MoO2(100)–CuAu(101) interface
functional: ML-r²SCAN+rVV10
remark: this method failed a lab check
W_sep: 1.19 J/m²

calcium nickel oxide (CaNiO3) (I4/mcm, tetragonal)
functional: ML-r²SCAN+U
remark: without LO-TO splitting
highest phonon wavenumber at q = 0 (without LO–TO splitting): 654 cm-1